Machine-learning estimates, not calculations

Calculations on I41/amd YSi2(001) on Fm-3m SnTe(111) with surrogate r²SCAN+rVV10 (remark: this method failed a lab check: work of separation) yield an ideal work of separation of 0.7 J m⁻².
With surrogate r²SCAN+rVV10, we obtain for TiSb2(112)/Pd3Sn(111) an ideal work of separation of 2.23 J m⁻².
Calculations on Cu(100)/KZnF3(100) with surrogate r²SCAN+rVV10 (remark: this method failed a lab check: work of separation) yield an ideal work of separation of 0.94 J m⁻².
Calculations on TaSi2(10-10)/TbAsO4(100) with surrogate r²SCAN+rVV10 (remark: this method failed a lab check: work of separation) yield an ideal work of separation of 1.55 J m⁻².
Calculations on Fm-3m Ir2P(110) on P213 FeSi(110) with surrogate r²SCAN+rVV10 (remark: this method failed a lab check: work of separation) yield an ideal work of separation of 3.53 J m⁻².
With surrogate r²SCAN+rVV10, we obtain for Pnma IrSi(011) on 4H SiC(11-20) (remark: this method failed a lab check: work of separation) an ideal work of separation of 2.87 J m⁻².
Calculations on Ir2P(111)/MgO(100) with surrogate r²SCAN+rVV10 (remark: this method failed a lab check: work of separation) yield an ideal work of separation of 0.77 J m⁻².
With surrogate r²SCAN+rVV10, we obtain for Pnma TlF3(010) on Pnma GeS(100) an ideal work of separation of 0.6 J m⁻².
Calculations on ZrTe2(0001)/ZrPtGe(101) with surrogate r²SCAN+rVV10 yield an ideal work of separation of 0.99 J m⁻².
Calculations on Dy(0001)/LaMg2(110) with surrogate r²SCAN+rVV10 yield an ideal work of separation of 1.99 J m⁻².
Calculations on YCu5(0001)/MgO2H2(0001) with surrogate r²SCAN+rVV10 (remark: this method failed a lab check: work of separation) yield an ideal work of separation of 0.88 J m⁻².
With surrogate r²SCAN+rVV10, we obtain for Fd-3m MgAl2O4(110) on F-43m Li2AgSb(110) an ideal work of separation of 1.01 J m⁻².
With surrogate r²SCAN+rVV10, we obtain for K(100)/LaGaO3(001) (remark: this method failed a lab check: work of separation) an ideal work of separation of 0.54 J m⁻².
Calculations on Pd13Te3(111)/Be(0001) with surrogate r²SCAN+rVV10 yield an ideal work of separation of 3.43 J m⁻².
Calculations on Ti3AlC(110)/Pd(111) with surrogate r²SCAN+rVV10 yield an ideal work of separation of 5.38 J m⁻².
Calculations on Al(111) on top of MgTiO3(0001) (ilmenite type) with surrogate r²SCAN+rVV10 (remark: this method failed a lab check: a work of adhesion's change between two substrates) yield an ideal work of separation of 0.71 J m⁻².
Calculations on MgTiO3(01-12)/HfS3(001) with surrogate r²SCAN+rVV10 yield an ideal work of separation of 0.4 J m⁻².
With surrogate r²SCAN+rVV10, we obtain for K(110) on GeO2(101) (rutile structure) (remark: this method failed a lab check: a work of adhesion's change between two substrates) an ideal work of separation of 1.26 J m⁻².
With surrogate r²SCAN+rVV10, we obtain for Rb2S(110)/InGaSb2(100) [zincblende (110)] an ideal work of separation of 0.55 J m⁻².
With surrogate r²SCAN+rVV10, we obtain for P4/mmm SrNb4O6(001) on Pm-3m TiRe(100) an ideal work of separation of 2.03 J m⁻².
Calculations on PtSi(101)/Ga2AsP(112) [zincblende (110)] with surrogate r²SCAN+rVV10 (remark: this method failed a lab check: work of separation) yield an ideal work of separation of 1.51 J m⁻².
With surrogate r²SCAN+rVV10, we obtain for I41md NbAs(101) on Cmcm ScGe(001) an ideal work of separation of 2.16 J m⁻².
With surrogate r²SCAN+rVV10, we obtain for ZrB2(10-11)/Pt3Si(10-1) an ideal work of separation of 3.61 J m⁻².
Calculations on Ir(001) on Si3N4(0001) (α-silicon nitride structure) with surrogate r²SCAN+rVV10 (remark: this method failed its lab check) yield an ideal work of separation of 2.31 J m⁻².